crystal & symmetry & theory & ħω_p [eV] \\
\hline
AgNiSn3 & Cmmm, orthorhombic & ML-r2SCAN meta-GGA & 5.04 \\
La2FeCoN & P4/mmm, tetragonal & ML-r2SCAN meta-GGA & 2.71 \\